Properties predicted by machine learning for possibly hypothetical materials (not first-principles results):

crystal & space group & functional & estimated E$_{g}$ [eV] \\
\hline
Pd$_{6}$SnBi$_{2}$ & #62 & ML-r2SCAN+rVV10 & 0.0 \\
BaSr$_{4}$O$_{5}$ & #12 & ML-r²SCAN & 3.4 \\
K4TiPtO6 & P21 & ML-GGA-PBEsol & 1.7 \\
NbFeY & #63 & ML-r²SCAN & 0.0 \\
HfCr2Cu6Se9 & Cmc21 & ML-r²SCAN & 0.0 \\
Ba2NiSi3 & P-62m & ML-r²SCAN & 0.0 \\
Rh$_{6}$PdTe$_{2}$ & #189 & ML-r²SCAN & 0.0 \\
C13H12ClNO3S & P-1 & ML-r2SCAN+rVV10 & 3.4 \\